Rough figures, taken from calculations and perturbed at random

crystal & space group & system & functional & remark & result \\
\hline
alpha-quartz SiO2 & P3221 & N at an O site paired with an extra, interstitial Li atom & approximate HSE06 & - & transition level above valence band (+1/0) 1.85 eV \\
monoclinic ZrO2 & - & one Nb atom in place of a host Zr atom in the first coordination shell of a single H interstitial & approximate HSE06 & - & binding energy when E_F lies at mid-gap -0.22 eV \\
ZrSiO4 & I41/amd & N_int [+3], zircon-type & approximate r2SCAN & - & diffusion barrier (in all three dimensions) 2.45 eV \\
rock-salt MgO & - & O monovacancy with a single Sc atom replacing Mg as its nearest neighbour & approximate HSE06 & at or just beyond a band edge in HSE06 & energy of the 0/-1 transition above the valence band top 6.02 eV \\
cuprite (Cu2O) & - & Cu vacancy next to a V_O vacancy & approximate HSE06 & the host may rearrange around v_Cu(0) & association energy for v_Cu(0) + v_O(0) → v_Cu–v_O(0) 0.21 eV \\
germanium & - & vacancy on the Ge sublattice paired with substitutional S on the Ge site at nearest-neighbour distance & approximate HSE06 & - & distance of the 0/-1 level below the conduction band 0.27 eV \\
m-HfO2 & - & Si at a site normally held by Hf immediately neighbouring substitutional Si on the Hf site & approximate HSE06 & - & binding energy at E_F = the host's own trapped hole's level 0.27 eV \\
bixbyite Y2O3 & - & +2 state of interstitial W, unpaired electrons: 2 & approximate HSE06 & - & activation energy for migration (in all three dimensions) 2.91 eV \\
α-Al2O3 & R-3c & C at a site normally held by Al directly beside substitutional C on the O site & approximate HSE06 & C_Al–C_O(+5) may not be converged; the host may rearrange around C_Al–C_O(+5); C_O(+4) may not be converged; a level of C_Al–C_O may be missing & energy gain upon C_Al(+1) + C_O(+4) → C_Al–C_O(+5) 2.93 eV \\
CdTe & F-43m & Al migration by the vacancy mechanism, zinc-blende, on Cd's site, paired with a vacancy of Cd, charge -1 & approximate HSE06 & - & diffusion barrier (in all three dimensions) 1.91 eV \\
β-Ga2O3 & C2/m & Mg atom occupying a Ga site beside Cl replacing an O atom & approximate HSE06 & - & binding energy (positive if they attract) (between neutral defects) 4.35 eV \\
hexagonal GaN & - & complex of the O-on-N substitution and C substituting for N at nearest-neighbour separation & approximate HSE06 & - & neutral complex dissociation energy 2.55 eV \\
HfZrO4 & Pc & La on Hf's site next to Ta on Hf's site, an ordered alloy & approximate HSE06 & the host may rearrange around La_Hf–Ta_Hf(+2); the host may rearrange around La_Hf(+1) & energy released by the reaction La_Hf(+1) + Ta_Hf(+1) → La_Hf–Ta_Hf(+2) 0.52 eV \\
WS2 & P63/mmc & interstitial Cl diffusion, bulk 2H, charge +1 & approximate r2SCAN & - & long-range migration barrier (within the (0 0 1) plane) 0.3 eV \\
C & Fd-3m & Al on C's site next to P on C's site & approximate HSE06 & - & transition level above valence band (0/-2) 5.31 eV \\
c-Si & - & bismuth atom occupying a silicon site paired with interstitial nickel & approximate HSE06 & - & complex binding energy with E_F at the conduction band's bottom -0.09 eV \\